Predictions of a model fitted to DFT for possibly hypothetical materials (not simulated directly).

At the ML-r2SCAN+rVV10 level, Ni (111) bonded to Nb<sub>2</sub>C (01−12) shows a spacing of 1.8 Å. At the ML-r²SCAN level, tetragonal In<sub>2</sub>Mn<sub>3</sub>Sb<sub>3</sub>Y<sub>5</sub> (No. 129) shows a Young's modulus of 100 GPa.